Surrogate-model predictions

## monoclinic HfO2, Be_Hf substitution next to a Cu atom at an interstitial site
ML-estimated HSE06 results
remark: shallow levels aren't counted
position of the -1/-3 level above the VBM: 5.4 eV